{"compound": "melt-quenched amorphous Ni67Ti11Mg9N13 (at.%)", "method": "ML-r2SCAN meta-GGA", "remark": "a learned potential made the glass; the modulus is about 15% above a fully relaxed glass's", "Young's modulus [GPa]": 120}
{"compound": "melt-quenched amorphous Ta2O5–Al2O3–WO3 (76.2 mol% Ta2O5, 14.3 mol% Al2O3, 9.5 mol% WO3)", "method": "ML-r²SCAN+rVV10", "remark": "a learned potential made the glass", "Young's modulus [GPa]": 87}
{"compound": "amorphous C86Bi14 oxide", "method": "ML-r²SCAN+rVV10", "remark": "a learned potential made the glass", "Young's modulus [GPa]": 40.4}
{"compound": "melt-quenched amorphous Si0.65Al0.22B0.13O0.73N0.73", "method": "ML-r²SCAN+rVV10", "remark": "a learned potential made the glass", "Young's modulus [GPa]": 157}
{"compound": "melt-quenched amorphous As46Se54 (at.%)", "method": "ML-r²SCAN+rVV10", "remark": "a learned potential made the glass", "Young's modulus [GPa]": 15.4}
{"compound": "melt-quenched amorphous ZnO–HfO2 (86 mol% ZnO, 14 mol% HfO2)", "method": "ML-r²SCAN+rVV10", "remark": "a learned potential made the glass", "Young's modulus [GPa]": 96}
{"compound": "amorphous N64Fe15Hf14Zn7 oxynitride with 8% N", "method": "ML-r²SCAN+rVV10", "remark": "a learned potential made the glass", "Young's modulus [GPa]": 52.6}
{"compound": "melt-quenched amorphous ZrO2–Ta2O5–Al2O3 (71 mol% ZrO2, 23.9 mol% Ta2O5, 5.2 mol% Al2O3)", "method": "ML-r²SCAN+rVV10", "remark": "a learned potential made the glass", "Young's modulus [GPa]": 120}
{"compound": "melt-quenched amorphous Ta8Sb9Se83 (at.%)", "method": "ML-r²SCAN+rVV10", "remark": "a learned potential made the glass", "Young's modulus [GPa]": 16.3}
{"compound": "amorphous Ge10Se61Te29", "method": "ML-r²SCAN+rVV10", "remark": "a learned potential made the glass", "Young's modulus [GPa]": 15.3}
{"compound": "melt-quenched amorphous ZrO2–SiO2–La2O3–Y2O3 (50.9 mol% ZrO2, 33.5 mol% SiO2, 9.2 mol% La2O3, 6.4 mol% Y2O3)", "method": "ML-r²SCAN+rVV10", "remark": "a learned potential made the glass", "Young's modulus [GPa]": 102}
{"compound": "amorphous Al86Y10B4 oxynitride with 49% N", "method": "ML-r²SCAN+rVV10", "remark": "a learned potential made the glass", "Young's modulus [GPa]": 178}